Rough figures, taken from calculations and perturbed at random

HfO2 (space group Pca21), nearest-neighbor pair of Si substituting for Hf and N substituting for O | approximate HSE06 (remark: N_O–Si_Hf(+4) has rearranged away from the named sites) | (+4/+3) level measured from the valence band maximum: 1.55 eV